Predictions of a model fitted to DFT for real and hypothetical materials (not first-principles results).

Al3 Ni1(101̄2) surface [No. 194] by ML-DFT-r2SCAN → E_vac − E_F 4.30 eV
Ca7Y6Si2Pt9Au2 [I4/mmm], (110) surface by ML-DFT-r2SCAN → E_vac − E_F 3.06 eV